erbium zinc silicide Er2ZnSi3 in P63/mmc, hexagonal, (Zn_Si + Si_Zn) defect complex, charge: 0
functional: ML-DFT-r2SCAN
energy to exchange two nearby atoms: 0.7 eV